Machine-learning estimates, not calculations

YB-terminated YB<sub>2</sub>(11−21) covered by Sr(001) was studied in estimated r2SCAN+rVV10 (remark: this method has passed no lab check, and failed one on pairs that react), where its work of separation equals 1.6 J/m².

B2 TiTc(110) grown on orthorhombic BaZnOS(110) was studied in estimated r2SCAN+rVV10 (remark: this method failed a lab check: work of separation), where its work of separation equals 2.5 J/m².

Ibam Ba2ZnAs2(010) on I41/amd ThSiO4(100) was studied in estimated r2SCAN+rVV10, where its work of separation equals 0.8 J/m².

monoclinic Hf<sub>2</sub>Te(001) grown on orthorhombic K<sub>2</sub>PtS<sub>2</sub>(011) was studied in estimated r2SCAN+rVV10 (remark: this method failed a lab check: work of separation), where its work of separation equals 0.5 J/m².

Pm-3m VRh3(111) on P6/mmm YCu5(11-21) was studied in estimated r2SCAN+rVV10, where its work of separation equals 3.9 J/m².

Pm-3m HoMg(100) on Fm-3m YH2(111) was studied in estimated r2SCAN+rVV10, where its work of separation equals 1.5 J/m².

CsCl-type NdZn(111) grown on tetragonal Ca<sub>4</sub>As<sub>2</sub>O(101) was studied in estimated r2SCAN+rVV10 (remark: this method failed a lab check: work of separation), where its work of separation equals 1.4 J/m².

fcc Au(111) grown on tetragonal FePd(001) was studied in estimated r2SCAN+rVV10, where its work of separation equals 3.6 J/m².

Within estimated r2SCAN+rVV10, cubic NiMnSb(100) grown on orthorhombic PbZrO<sub>3</sub>(001) (remark: this method failed a lab check: work of separation) is found to have a work of separation of 1.7 J/m².

Within estimated r2SCAN+rVV10, rhombohedral MoB<sub>2</sub>(10-14) grown on β-SiB<sub>3</sub>(110) (remark: this method failed a lab check: work of separation) is found to have a work of separation of 3 J/m².

Within estimated r2SCAN+rVV10, orthorhombic SrNbO<sub>3</sub>(010) grown on TiO<sub>2</sub>(100) [P4<sub>2</sub>/mnm] (remark: this method failed a lab check: work of separation) is found to have a work of separation of 1.6 J/m².

α-Al(111) grown on pyrochlore Ca<sub>2</sub>Nb<sub>2</sub>O<sub>7</sub>(110) was studied in estimated r2SCAN+rVV10 (remark: this method failed a lab check: work of separation), where its work of separation equals 0.7 J/m².

orthorhombic NbB(001) grown on tetragonal Ta<sub>4</sub>N<sub>5</sub>(100) was studied in estimated r2SCAN+rVV10, where its work of separation equals 3.2 J/m².

cubic YB<sub>12</sub>(111) grown on trigonal SrSb<sub>2</sub>O<sub>6</sub>(11-20) was studied in estimated r2SCAN+rVV10 (remark: this method failed a lab check: work of separation), where its work of separation equals 2.9 J/m².

Within estimated r2SCAN+rVV10, P6/mmm BaAg5(0001) on I4/mmm TaNi2(001) is found to have a work of separation of 2.9 J/m².

Within estimated r2SCAN+rVV10, perovskite YScO<sub>3</sub>(001) grown on orthorhombic BaTiO<sub>3</sub>(010) is found to have a work of separation of 2.8 J/m².

rhombohedral B<sub>6</sub>P(01-12) grown on tetragonal BaCu<sub>2</sub>O<sub>2</sub>(100) was studied in estimated r2SCAN+rVV10, where its work of separation equals 2.5 J/m².

Within estimated r2SCAN+rVV10, Fm-3m Ag(100) on Cmcm YGe3(010) is found to have a work of separation of 2 J/m².

Within estimated r2SCAN+rVV10, Os(0001) on LaGaO3(010) (orthorhombic perovskite structure) (remark: this method failed a lab check: a work of adhesion's change between two substrates) is found to have a work of separation of 2.4 J/m².

Within estimated r2SCAN+rVV10, bcc Nb(110) grown on rhombohedral BaSiF<sub>6</sub>(11-20) (remark: this method failed a lab check: work of separation) is found to have a work of separation of 0.5 J/m².

Within estimated r2SCAN+rVV10, Fm-3m Pd(110) on Pnma CsPbBr3(010) (remark: this method failed a lab check: work of separation) is found to have a work of separation of 1.4 J/m².

Within estimated r2SCAN+rVV10, hexagonal YGa<sub>2</sub>(0001) grown on tetragonal CuBSe<sub>2</sub>(110) (remark: this method failed a lab check: work of separation) is found to have a work of separation of 1.9 J/m².

Pm-3m YPd3(100) on I4/mmm Ba2ZnN2(101) was studied in estimated r2SCAN+rVV10 (remark: this method failed a lab check: work of separation), where its work of separation equals 0.9 J/m².

Within estimated r2SCAN+rVV10, rhombohedral RbHoS<sub>2</sub>(10-14) grown on orthorhombic Si<sub>2</sub>N<sub>2</sub>O(100) is found to have a work of separation of 1.3 J/m².

face-centered cubic Ni(110) grown on trigonal TiTe<sub>2</sub>(0001) was studied in estimated r2SCAN+rVV10, where its work of separation equals 1.7 J/m².

Zn(0001) on Si2N2O(110) (sinoite structure) was studied in estimated r2SCAN+rVV10 (remark: this method failed its lab check), where its work of separation equals 1.2 J/m².

Within estimated r2SCAN+rVV10, SiC(110) [F-43m] grown on β-Ba<sub>2</sub>TiO<sub>4</sub>(10-1) is found to have a work of separation of 2 J/m².

Within estimated r2SCAN+rVV10, P21/m ZrTe3(10-1) on Pm-3m ScPd3(110) is found to have a work of separation of 2.1 J/m².

Within estimated r2SCAN+rVV10, rhombohedral As(0001) grown on L12 NbIr<sub>3</sub>(100) is found to have a work of separation of 2.9 J/m².

Pm-3m HfRu(110) on Fm-3m RbCl(110) was studied in estimated r2SCAN+rVV10 (remark: this method failed a lab check: work of separation), where its work of separation equals 0.5 J/m².

hexagonal CrSi<sub>2</sub>(10-10) grown on cubic SrSe(100) was studied in estimated r2SCAN+rVV10, where its work of separation equals 1 J/m².

trigonal Ti<sub>2</sub>O(10-10) grown on foordite SnNb<sub>2</sub>O<sub>6</sub>(001) was studied in estimated r2SCAN+rVV10 (remark: this method failed a lab check: work of separation), where its work of separation equals 3.4 J/m².